Estimates, from a fitted model

# ML-estimated shear modulus G [GPa]; ML-estimated thermal conductivity k [W/m·K]; ML-estimated average volume per atom [Å^3]
Na0.98Ca0.02Ga0.968Mg0.032Si2O6 = 72 5.6 10.48
Ti6MgGeC4 [#194] = 120 25.1 12.65
Fe0.99Ni0.01 = 79 79 11.79
Cr0.66Fe1.34As [#189] = 60 2.58 12.87
MnNi3Bi9MoP = 21 1.62 23.4
holmium(III) telluride = 25 1.36 32.6
Al3RhO4 = 120 26.3 9.88
Ce2GaNi9 = 61 6.1 13.88
pyrochlore Sm2Hf2O7 = 90 1.94 13.51
PdAl3 [#62] = 56 42.3 15.74
Ga3BiAs4 = 32 3.05 24.1
Sn5Rh6 = 63 11.1 17.33
Pd3Sn4 = 36 27.2 20.2
AlH2 = 16 13.2 11.37
Li6AlTe3PO16 = 48 2.26 10.73
Mo2AlIn = 80 22.7 16.72
BaCuMgP2 = 40 2.21 21.7
CaNiTl2 = 25 26.1 22.2
Eu4Ge5H6Pd6Se23 = 16 1.05 22.8
PdBr4 = 7.2 1.69 28.5
Zn0.6Mg1.4Si0.44Sn0.55Bi0.01 = 38 2.95 22.2
Fe1.11Co2.89 = 77 107 11.40
Fe0.67Si0.33 = 120 22.7 10.97
BeGa2S4 [#62] = 35 4.94 19.25
HoFe0.74Cr0.26O3 = 80 3.21 11.33
Ti6AlSiSn4 [#194] = 67 3.97 18.20
TbCo2B20 = 170 34.9 8.01
Fe2VF9 = 24 2.37 13.18
Ba0.92Ni4Sn6.3Sb5.7 = 44 17.3 23.1
MnRuS2Te = 40 2.46 18.72
Cs2Co3H6S3O16 = 19 1.74 12.52
InMo2N = 80 18.0 14.26